Machine-learning estimates (not calculations).

ML-r²SCAN+rVV10 and r²SCAN gives AgMg<sub>2</sub>GaSe<sub>4</sub> (silver magnesium gallium selenide) (I-42m) a largest longitudinal piezoelectric voltage constant of 64 mV m/N. ML-r2SCAN predicts that BeSnN<sub>2</sub> (beryllium tin nitride) (Pna2<sub>1</sub>) has a largest longitudinal piezoelectric voltage constant of 28 mV m/N. ML-r²SCAN+U and HSE06 predicts that MnFe<sub>3</sub>Se<sub>2</sub>S<sub>2</sub> (Cm) has a largest longitudinal piezoelectric voltage constant of 48 mV m/N. ML-r2SCAN predicts that CaCo<sub>2</sub>Sb<sub>2</sub> (calcium cobalt antimonide) (P3<sub>2</sub>21) has a largest longitudinal piezoelectric voltage constant of 46 mV m/N.